Estimates for ideal, clean interfaces

NbGa₃ (112) deposited on Cu (111); ML-estimated r2SCAN+rVV10; W_sep 2.96 J/m^2
ScSe (100) deposited on Ni₃Se₂ (101̄1); ML-estimated r2SCAN+rVV10; W_sep 1.3 J/m^2
Y₃Ge₅ (001) deposited on tetragonal GeO₂ (100); ML-estimated r2SCAN+rVV10 (remark: this method failed a lab check: work of separation); W_sep 0.92 J/m^2
Bi₂Ir₂O₇ (110) deposited on NdAlO₃ (112̄0); ML-estimated r2SCAN+rVV10 (remark: this method failed a lab check: work of separation); W_sep 1.84 J/m^2